Machine-learning estimates, not calculations

Within ML-HSE06 hybrid DFT, a defect pair of a substitutional boron impurity at the hafnium site and a substitutional strontium impurity at the hafnium site in ferroelectric orthorhombic hafnium oxide is found to have an E<sub>bind</sub> (positive if bound) for neutral defects of 1.86 eV.

A defect pair of a substitutional manganese impurity at the zirconium site and a substitutional niobium impurity at the zirconium site in m-zirconia was studied in ML-estimated HSE06 hybrid DFT, where its E<sub>bind</sub> (positive if bound) for Mn<sub>Zr</sub><sup>+</sup> + Nb<sub>Zr</sub><sup>+</sup> -> (Mn<sub>Zr</sub>–Nb<sub>Zr</sub>)<sup>2+</sup> equals -0.04 eV.

Within ML-estimated HSE06 hybrid DFT, a defect pair of a substitutional titanium impurity at the gallium site and iron at an interstitial site in wurtzite gallium nitride [P6<sub>3</sub>mc] is found to have an E<sub>bind</sub> (positive if bound) for Ti<sub>Ga</sub><sup>+</sup> + Fe<sub>i</sub><sup>2+</sup> -> (Ti<sub>Ga</sub>–Fe<sub>i</sub>)<sup>3+</sup> of -0.84 eV.

Within ML-estimated HSE06 hybrid DFT, a defect pair of a substitutional lithium impurity at the indium site and a substitutional nitrogen impurity at the phosphorus site in zinc blende indium phosphide [F-43m] is found to have an E<sub>bind</sub> (positive if bound) for Li<sub>In</sub><sup>2-</sup> + N<sub>P</sub><sup>0</sup> -> (Li<sub>In</sub>–N<sub>P</sub>)<sup>2-</sup> of 0.32 eV.

A defect pair of a substitutional rhenium impurity at the silicon site and carbon at an interstitial site in α-quartz silica [P3<sub>2</sub>21] was studied in surrogate HSE06 hybrid DFT, where its E<sub>bind</sub> (positive if bound) for Re<sub>Si</sub><sup>2+</sup> + C<sub>i</sub><sup>2+</sup> -> (Re<sub>Si</sub>–C<sub>i</sub>)<sup>4+</sup> equals -2.51 eV.

A defect pair of a substitutional aluminum impurity at the zinc site and chlorine at an interstitial site in zincite (zinc oxide) was studied in estimated HSE06 hybrid DFT, where its E<sub>bind</sub> (positive if bound) for E<sub>F</sub> at the VBM equals -0.62 eV.

Within surrogate HSE06 hybrid DFT, a defect pair of a substitutional phosphorus impurity at the nitrogen site and a substitutional strontium impurity at the aluminum site in wurtzite aluminum nitride [P6<sub>3</sub>mc] is found to have an E<sub>bind</sub> (positive if bound) for E<sub>F</sub> at the CBM of -0.26 eV.

A defect pair of a substitutional yttrium impurity at the magnesium site and chromium at an interstitial site in magnesium oxide [Fm-3m] was studied in ML-estimated HSE06 hybrid DFT, where its E<sub>bind</sub> (positive if bound) for E<sub>F</sub> at midgap equals -0.36 eV.